TaLaO3(1 2 1) surface (space group Pnma) by ML-r2SCAN meta-GGA -> surface energy γ 1.16 J m-2